Hf-doped Co at 600 K; ML-r2SCAN; segregation free energy at grain boundaries (ΔF_seg): -0.77 eV
MgV2O6(001) on a hexagonal Si3N4(0001) substrate; ML-r²SCAN+rVV10 (remark: this method failed a lab check); interface separation energy: 2.27 J m⁻²
B0.61Si0.34Zr0.05O1.7 glass; ML-r²SCAN+rVV10 (remark: a learned potential made the glass); energy of formation: -2.75 eV atom⁻¹
La0.55Si0.45O1.72 glass; ML-r2SCAN (remark: a learned potential made the glass); predicted band gap including tail states: 4.49 eV
YRh on 4H-SiC(0001); ML-r2SCAN; interfacial energy per unit area (γ_int): 1.28 J m⁻²
K2PbCuF8 [P-1]; ML-r2SCAN; optical dielectric constant: 2.32
bilayer of Ta2SiTe4; ML-r²SCAN+rVV10 (remark: this method failed a lab check); separation work: 0.338 J m⁻²
La3As4In7 [C2/m], In_As–As_In double antisite, charge: 0; ML-r2SCAN; E_f (close antisite pair): 0.94 eV
Mg0.61Sr0.39Ox glass; ML-r2SCAN (remark: a learned potential made the glass); dielectric constant κ (static): 11.9
(001) Cd6SnSe4S4 surface [P-42m]; ML-r²SCAN+rVV10; specific surface energy: 0.57 J m⁻²
CaBeTeSe [P3m1]; ML-r²SCAN+rVV10; directionally averaged lattice thermal conductivity κl at 300 K for a monoisotopic composition (Peierls–Boltzmann equation, r2SCAN): 5.3 W m-1 K-1
GaAs0.125P0.875/AlP on AlAs0.4375P0.5625(001); ML-HSE06+SOC (remark: this method failed a lab check); valence band discontinuity ΔEv (positive if higher in GaAs0.125P0.875): 0.69 eV